Calculated results with some random noise added

When the Ti(Hf)-Si(Hf) complex in ferroelectric orthorhombic hafnium oxide is calculated with approximate HSE (remark: the host may rearrange around Si_Hf–Ti_Hf(+2)), the binding energy of the complex (energy released on pairing) for Si(Hf)• + Ti(Hf)• -> (Si(Hf)-Ti(Hf))•• is 0.97 eV.